# Learned estimates of DFT results for materials that may not exist (not calculations)

Within ML-r2SCAN, VHfLa2N5 (space group Cmc2_1) is found to have a shear modulus G of 68 GPa.
Within ML-r2SCAN+U and HSE06, Au2NiGeO4 (space group P2/c) is found to have a static dielectric constant ε_0 of 11.3.
glassy Ge0.17As0.04Se0.79 was studied in an ML model of a learned potential, where its specific mass equals 3.98 g/cm^3.
The (0 1 0) facet of AlCdAgTe3 (space group Cm) was studied in ML-r2SCAN, where its ionization energy equals 5.38 eV.
Within ML-r2SCAN, ErSi (space group Pnma) (remark: 4f levels left out) is found to have a predicted band-gap energy of 0.00 eV.
Within ML-r2SCAN, the (10-10) facet of In3Zn2Pd (space group P6/mmm) is found to have a surface energy σ of 0.57 J/m^2.
YCeO2Te (space group I4mm) was studied in ML-HSE06, where its predicted band-gap energy equals 2.38 eV.
The (1 1 1) facet of Sc3TmO6 (space group Ia-3) was studied in ML-r2SCAN (remark: 4f levels left out), where its ionization energy equals 6.17 eV.
The (1 0 0) facet of TmAsAl (space group Pnma) was studied in ML-r2SCAN, where its work function φ equals 3.60 eV.
Within ML-HSE06, glassy Ga0.37Te0.55Se0.08 (remark: a learned potential made the glass) is found to have a predicted bandgap without tail states of 1.69 eV.
Within ML-HSE06, FePdPt2O6 (space group Cmmm) is found to have an electronic contribution to the dielectric constant of 7.41.
Within ML-r2SCAN, a neutral O vacancy in La2Ta2O7Br2 (space group P1) (O-rich) is found to have a formation energy E_f of 6.04 eV.
Within ML-r2SCAN+rVV10 with HSE06 band edges, Nb2O5(111) covered by Ca2Ta2O7(110) is found to have a hole barrier from Ca2Ta2O7 into Nb2O5 of 1.66 eV.
Within ML-r2SCAN+rVV10, Al2Ca2BaCsP9 (space group C2/m) is found to have a hole effective mass of 0.97 m_e.
The (111) surface of CuSe6Cl2 (space group P-1) was studied in ML-r2SCAN, where its ionization energy equals 5.81 eV.
MgIn2S4(100) covered by SrF2(110) was studied in ML-r2SCAN+rVV10 with HSE06 band edges, where its hole barrier from SrF2 into MgIn2S4 equals -3.14 eV.
Within ML-r2SCAN, a Mg2Er/Si(100) Schottky junction, with segregated F is found to have an areal energy density of the interface of -1.19 J/m^2.
Within ML-r2SCAN+U, the (1 1 2) facet of PuK4F10 (space group C2/m) (from the bulk band edges) is found to have an ionization energy of 7.73 eV.
a TaNi2/6H-SiC(0001) Schottky junction was studied in ML-r2SCAN, where its areal energy density of the interface equals 1.63 J/m^2.
MgO(100) covered by BaZnO2(10-10) was studied in ML-r2SCAN+rVV10 with HSE06 band edges, where its hole barrier from BaZnO2 into MgO equals 0.49 eV.
Within ML-r2SCAN, Co12Ni3Os4Ru (space group Pc) is found to have a compression modulus of 248 GPa.
Within ML-r2SCAN, CrZn8 (space group I4/mmm) is found to have a compression modulus of 93 GPa.
Mg4CoO8 (space group P4_2/mnm) was studied in ML-r2SCAN+U, where its hole effective mass equals 3.8 m_e.
Within ML-r2SCAN+rVV10, BiLa3Se3 (space group P2_13) is found to have a predicted band-gap energy of 1.03 eV.
glassy In0.26Sb0.39Se0.35 was studied in ML-r2SCAN (remark: a learned potential made the glass), where its static dielectric constant ε_0 equals 35.3.
Within ML-r2SCAN, a dilute V dopant in bcc Pt is found to have an enthalpy of dissolution of the solute from its elemental form of -2.63 eV.
Within ML-r2SCAN with hybrid band edges, the Sc0.6La0.4O1.5–GaN interface (remark: a learned potential made the glass; this method failed a lab check) is found to have an electron tunneling barrier of 1.74 eV.
Within ML-r2SCAN+U, the (001) surface of CaZn3In8O16 (space group I-42d) is found to have an ionization energy of 5.86 eV.
Within ML-r2SCAN, AlPt2ScSr (space group I-4m2) is found to have a ħω_p of 3.97 eV.
Within ML-r2SCAN, Ca4Sr4SiGeP8 (space group P-1) is found to have an ion-clamped dielectric constant (r²SCAN) of 7.65.
the LiC(112)/ZrMo2O8(20-1) interface was studied in ML-r2SCAN+rVV10 (remark: this method failed a lab check), where its interfacial work of separation equals 0.92 J/m^2.
Within ML-r2SCAN with HSE06's shift, amorphous Si77Al23 oxynitride with 10% N (remark: a learned potential made the glass; this method failed a lab check) is found to have a predicted Tauc gap energy E_T of 6.29 eV.